Crystal, Symmetry, System, Functional, Remark, Result
interface of Cd0.75Mg0.25S0.9375Te0.0625 with In0.3125Al0.125Ga0.5625As0.5Sb0.5 grown on InP(110), -, -, ML-HSE06 with spin–orbit coupling, this method failed a lab check, conduction band discontinuity ΔEc (positive if higher in In0.3125Al0.125Ga0.5625As0.5Sb0.5) 0.31 eV
interface of Sr0.5Pb0.5HfO3 with LaGa0.25Sc0.75O3 grown on SrTiO3(001), -, -, an ML model of a dielectric-dependent hybrid with spin–orbit coupling, this method failed a lab check, valence band discontinuity ΔEv (positive if higher in Sr0.5Pb0.5HfO3) 0.84 eV
Ga3Zr4Ge, "Imm2, no. 44", -, ML-DFT-r2SCAN, -, free-carrier plasma frequency 3.47 eV
MgFrKCl4, "P4/mmm, no. 123", -, ML-r2SCAN+rVV10, -, effective mass of holes 2.27 m0
H17C13N7Cl2O5, "Pna2_1, no. 33", -, ML-DFT-HSE06, -, estimated band-gap energy 3.67 eV
amorphous 48TiO2·26SrO·17HfO2·9ZrO2, -, -, ML-r2SCAN+rVV10, a learned potential made the glass, Young's modulus of elasticity 99 GPa
Ga5IrGe3O15, P-1, (001) surface, an ML model of the study of adsorption in HSE06 (starting from r2SCAN's structures), -, HSE06 adsorption energy of CO -1.17 eV
Pd8InS2, P-1, -, ML-DFT-r2SCAN, -, free-carrier plasma frequency 2.97 eV
ZnCa2SbP, "P2_1/m, no. 11", -, ML-r2SCAN+rVV10, -, effective mass of holes 0.222 m0
P6_3/mcm Ti5Si3 (10-10) on Pmn2_1 Ag3PS4 (010), -, -, ML-r2SCAN+rVV10 with HSE06 band edges, this method failed a lab check, Schottky barrier Φn 1.29 eV
Ag16AcAl7Tl8O32, I-4, -, ML-DFT-HSE06, -, estimated band-gap energy 0.74 eV
(100) CoNiZr surface, "Pnma, no. 62", -, an ML model of the study of adsorption in HSE06 (starting from r2SCAN+rVV10's structures), -, ΔE_S* (HSE06) -3.05 eV
(110) Ga4Co9Zr surface, "I4/mcm, no. 140", -, ML-DFT-PBEsol, -, γ_surf 2.24 J m⁻²
a-As62Te4Se30S4, -, -, ML-r2SCAN+rVV10, a learned potential made the glass, E_form 0.04 eV atom⁻¹
In (101)/ML SnO junction, -, -, ML-r2SCAN+rVV10 with HSE06 band edges, this method failed a lab check, Schottky barrier Φn 1.57 eV
(3-2-12) Ba7NbB6O18 surface, "R-3, no. 148", from the bulk band edges, ML-DFT-HSE06, -, ionization energy 3.35 eV
CoAl (110)–zircon-type YPO4 (100) interface, -, -, ML-r2SCAN+rVV10 with HSE06 band edges, -, Schottky barrier Φn 3.53 eV
amorphous Ta65Si19Co16 oxide, -, -, ML-r2SCAN with HSE06's shift, a learned potential made the glass; this method failed a lab check, estimated E_Tauc 4.69 eV
In3Cu2RhMg3, "P-62m, no. 189", -, ML-DFT-r2SCAN, -, bulk elastic modulus 81 GPa
(100) Cr2Y3Ge3 surface, "Cmcm, no. 63", -, ML-DFT-r2SCAN, -, electron work function 3.81 eV
Ti6SrF, "P-6m2, no. 187", -, ML-DFT-r2SCAN, -, intraband plasma energy at the r2SCAN level 2.11 eV
InRh2Ca2, "C2/c, no. 15", -, ML-DFT-r2SCAN, -, estimated band-gap energy 0.00 eV
(114) ordered Al0.75Ga0.25Pt surface, "I4/mmm, no. 139", -, ML-RPBE, -, DFT (RPBE) adsorption energy for H* -0.13 eV
In2Sn2Gd, "I4/mmm, no. 139", -, ML-DFT-r2SCAN, -, bulk elastic modulus 53 GPa